Machine-learning estimates, not calculations

With ML-predicted r²SCAN+rVV10, we obtain for a cubic LiBr(100)/orthorhombic Bi2S3(100) junction a work of separation of 0.3 J/m².